Provenance: each value below was estimated by a machine-learned model emulating the named method, and none was calculated or measured. Some random noise has been added.

We consider an extra Co atom between lattice sites in the interfacial region of Yb (fcc)/SiGe(001) (remark: an idealized interface), for which the surrogate r2SCAN solute segregation energy (energy with the dopant at its preferred interface site less that with it in the semiconductor) is -1.4 eV.
The surrogate r2SCAN+rVV10 work of separation for the Mo(110)/Pd-ended delafossite-type PdCoO2(0001) stack with Zr at an areal density of 4.4 nm^-2 between the layers (remark: this method has passed no lab check, and failed one on pairs that react) is about 2.85 J/m².
Note on NiAl(110) in contact with rock salt-type VC(001) across an interface containing H impurities at 2.6e14 cm⁻² (remark: this method has passed no lab check, and failed one on pairs that react): relaxed adhesion energy (work per area to split the interface, minimized over which surface keeps the impurity) with surrogate r2SCAN+rVV10 is about 1.7 J/m2.
For an interface holding F at a coverage of 0.83 ML between Cu(111) and TaN-ended ε-TaN-type TaN(11-21) (remark: not checked against measurements), the surrogate r2SCAN relaxed work of separation (cost per unit area of detaching the film, with the impurity on the more favourable face) is 0.34 J/m².
Turning to Si substituting for Ge at the Ge(001) face beneath a layer of W (remark: an idealized interface), the surrogate r2SCAN segregation energy (energy change on moving the dopant from inside the semiconductor to its most stable interface site) amounts to -0.66 eV.
For a system consisting of the Ir(111)/RuO2(110) (rutile structure) interface after the addition of 0.17 ML of F (remark: not checked against measurements), the surrogate r2SCAN relaxed work of adhesion is 1.24 J/m2.
Our surrogate r2SCAN estimate of the work of separation (relaxed separated slabs minus the joined interface, per unit area, with the impurity on its preferred side) for Au(111) on MgWO4(010) (wolframite structure) with 1.4e15 atoms/cm² of S where the two meet (remark: not checked against measurements) is 0.1 J/m².
Checked the surrogate r2SCAN+rVV10 relaxed adhesion energy (work per area to split the interface, minimized over which surface keeps the impurity) for the Au(001)/Pd2Si(11-21) (Fe2P structure) stack with H at a coverage of 0.20 ML between the layers (remark: this method has passed no lab check, and failed one on pairs that react) and got 2.4 J/m².
For the nearest-neighbour configuration of Zn at an interstitial site and a single Bi atom replacing Se in ZnSe, the surrogate HSE06 pair stabilization energy (energy saved by combining two neutral defects into a neutral complex) is 2.2 eV.
The surrogate HSE06 prediction for the pair binding energy of In2O3 containing Hf occupying one In site and an extra Cu atom between lattice sites as nearest neighbours (remark: all defects neutral) is about -0.1 eV.
If you need the sequential binding energy (energy with which the preformed neutral cluster holds one further neutral interstitial) for the complex formed when Au at an interstitial site joins a monovacancy with three Be substituted in its first shell in silicon, surrogate HSE06 gives about 4.29 eV.
With surrogate HSE06, the defect binding energy (pair and separate parts all uncharged, positive means bound) for the Mn_Mo substitutional defect in the first coordination shell of one C atom in an interstitial position in MoS2 (P63/mmc) is about 1.4 eV.
When a complex of the Ag_i defect and Co at a site normally held by Ge at nearest-neighbour separation in SiGe is treated with surrogate HSE06, the neutral-state binding energy is 1.3 eV.
Evaluating the defect binding energy (pair and separate parts all uncharged, positive means bound) for a single Pd atom replacing Sn directly beside Au at a site normally held by Sn in rutile SnO2 with surrogate HSE06 gives 0.23 eV.
The predicted pairing energy (isolated neutral defects minus neutral pair, positive if bound) for the Na_Al substitutional defect immediately neighbouring one Ba atom in place of a host Al atom in rhombohedral LaAlO3, using surrogate HSE06, is about 0.0 eV.
Density functional theory with surrogate r2SCAN+rVV10 puts the impurity-modified work of separation for the Hf(0001)/Fe2P-type Pd2Si(11-21) junction incorporating 8.5 atoms of N per square nanometre (remark: this method has passed no lab check, and failed one on pairs that react) at 2.11 J/m².
The film-substrate work of separation (including relaxation, with the impurity remaining on the surface where it is more stable) that surrogate r2SCAN assigns to the interface between Ag(001) and baddeleyite-type ZrO2(-111) containing 1.1e15 atoms/cm² of B (remark: not checked against measurements) is about 1.1 J/m².
Modelling one Zn atom in place of a host Ge atom as a nearest neighbour of the Pd interstitial in rutile GeO2 with surrogate HSE06, one finds that the pair stabilization energy (energy saved by combining two neutral defects into a neutral complex) is about 5.2 eV.
